At the ML-DFT (r2SCAN) level, Pd2Ga3Zn3Zr6 (Imm2) shows a formation enthalpy of -0.57 eV per atom.